Surrogate-model predictions

At the ML-predicted r2SCAN+rVV10 level, a cubic YSb(100)/cubic PbS(100) stack (remark: this method failed a lab check: work of separation) shows an ideal work of separation of 1.2 J m-2.
At the ML-predicted r2SCAN+rVV10 level, Fm-3m GeTe(110) on Ama2 Sr2GeSe4(100) shows an ideal work of separation of 0.5 J m-2.
At the ML-predicted r2SCAN+rVV10 level, a rhombohedral KLuS2(10-14)/rhombohedral RbDyO2(10-14) stack shows an ideal work of separation of 0.7 J m-2.
At the ML-predicted r2SCAN+rVV10 level, a cubic NbN(100)/cubic HoS(100) stack shows an ideal work of separation of 1.4 J m-2.
According to ML-predicted r2SCAN+rVV10, a cubic InSb(111)A/tetragonal BaTe3(100) stack has an ideal work of separation of 0.9 J m-2.
According to ML-predicted r2SCAN+rVV10, an orthorhombic ZrSi(010)/cubic Rh(110) stack has an ideal work of separation of 4.7 J m-2.
According to ML-predicted r2SCAN+rVV10, a cubic HfW2(111)/cubic TbMg(100) stack has an ideal work of separation of 3.7 J m-2.
At the ML-predicted r2SCAN+rVV10 level, a rhombohedral GaF3(10-14)/orthorhombic ScAlN2(110) [wurtzite (10-10)] stack shows an ideal work of separation of 2.8 J m-2.
According to ML-predicted r2SCAN+rVV10, an orthorhombic TaNi3(010)/orthorhombic La4O4Se3(100) stack (remark: this method failed a lab check: work of separation) has an ideal work of separation of 2 J m-2.
According to ML-predicted r2SCAN+rVV10, Os(0001) on SrVO3(110) (cubic perovskite structure) (remark: this method has passed no lab check, and failed one on pairs that react) has an ideal work of separation of 1.4 J m-2.
At the ML-predicted r2SCAN+rVV10 level, a hexagonal Zr5Al3C(10-10)/monoclinic Pd7Se2(001) stack shows an ideal work of separation of 3.9 J m-2.
At the ML-predicted r2SCAN+rVV10 level, a TaN(10-10) (P-6m2)/cubic YPd3(100) stack shows an ideal work of separation of 2.8 J m-2.
At the ML-predicted r2SCAN+rVV10 level, an orthorhombic W2C(010)/monoclinic ScNbO4(010) stack (remark: this method failed a lab check: work of separation) shows an ideal work of separation of 2.8 J m-2.
According to ML-predicted r2SCAN+rVV10, a cubic LaMg(110)/cubic HfRu(111) stack has an ideal work of separation of 3.4 J m-2.
At the ML-predicted r2SCAN+rVV10 level, a tetragonal Sm2O2Te(103)/cubic InP(110) stack shows an ideal work of separation of 0.7 J m-2.
According to ML-predicted r2SCAN+rVV10, R3m BaTiO3(11-20) on Pm-3m KMgF3(110) has an ideal work of separation of 2.2 J m-2.